Rough figures, taken from calculations and perturbed at random

At the approximate HSE06 level, a silicon–bismuth defect pair (Si_i–Bi_Si) in elemental silicon-I shows an Eb for Bi_Si^+ + Si_i^2+ → (Bi_Si–Si_i)^3+ (isolated defects minus complex) of -0.44 eV.